# Estimates from a network trained on simulations

Task: estimate the ML-r2SCAN result for Zn6NiK2 [P-6m2, No. 187].
Answer: interband ε2 at 0.5 eV 70

Q: What does ML-r2SCAN+rVV10 give for AgAu3Ba2N4 [P-4m2, No. 115]?
A: The interband ε2 at 0.5 eV is 19.7.

Q: What does ML-r2SCAN give for Zn2Ir3Ti [Cmmm, No. 65]?
A: The interband ε2 at 0.5 eV is 27.3.

Task: estimate the ML-r2SCAN result for Co8Cr3U7As4P14 [P4/nmm, No. 129].
Answer: interband ε2 at 0.5 eV 48

Task: estimate the ML-r2SCAN result for Ca2Ir2Si2Ni [C2/m].
Answer: interband ε2 at 0.5 eV 42.8

Q: What does ML-r2SCAN+rVV10 give for CoIn3Te8 [C2/m, No. 12]?
A: The interband ε2 at 0.5 eV is 26.0.

Q: What does ML-r2SCAN give for MnAg2Y3 [P4/mmm, No. 123]?
A: The interband ε2 at 0.5 eV is 63.

Q: What does ML-r2SCAN+rVV10 give for Ta2Ag2Se5 [P2_1/c, No. 14]?
A: The interband ε2 at 0.5 eV is 11.1.

Q: What does ML-r2SCAN give for InBa2SiO6 [Fm-3m, No. 225]?
A: The interband ε2 at 0.5 eV is 9.0.

Q: What does ML-r2SCAN give for P2LiAg [P4/mmm, No. 123]?
A: The interband ε2 at 0.5 eV is 14.1.

Q: What does ML-r2SCAN give for V7PC2Se5 [Amm2]?
A: The interband ε2 at 0.5 eV is 34.5.

Task: estimate the ML-r2SCAN result for NiGeSi2 [Pmc2_1, No. 26].
Answer: interband ε2 at 0.5 eV 23.9

Q: What does ML-r2SCAN give for LaYPdAg [Amm2]?
A: The interband ε2 at 0.5 eV is 69.

Q: What does ML-r2SCAN give for Zr3IrF [P63/m]?
A: The interband ε2 at 0.5 eV is 65.

Task: estimate the ML-r2SCAN result for RhRuZn12 [R3, No. 146].
Answer: interband ε2 at 0.5 eV 78

Q: What does ML-r2SCAN give for BaVGe2 [Pnma, No. 62]?
A: The interband ε2 at 0.5 eV is 23.3.

Task: estimate the ML-r2SCAN result for TiPd12Zn3 [P4/mmm].
Answer: interband ε2 at 0.5 eV 91

Q: What does ML-r2SCAN give for Sr2Ag2Ge [C2/m]?
A: The interband ε2 at 0.5 eV is 35.6.

Task: estimate the ML-r2SCAN result for Mg2Cu9Y [R-3m, No. 166].
Answer: interband ε2 at 0.5 eV 146

Task: estimate the ML-r2SCAN result for Ga3Pt9Er2 [C2/c, No. 15].
Answer: interband ε2 at 0.5 eV 72

Q: What does ML-r2SCAN give for Sn4AlTi [P4/mmm, No. 123]?
A: The interband ε2 at 0.5 eV is 89.

Q: What does ML-r2SCAN give for RhCoMg2O6 [R3, No. 146]?
A: The interband ε2 at 0.5 eV is 16.1.

Task: estimate the ML-r2SCAN result for AgGeTe2 [R3m, No. 160].
Answer: interband ε2 at 0.5 eV 17.3

Q: What does ML-r2SCAN give for ScIr2Cu4 [I4/mmm]?
A: The interband ε2 at 0.5 eV is 67.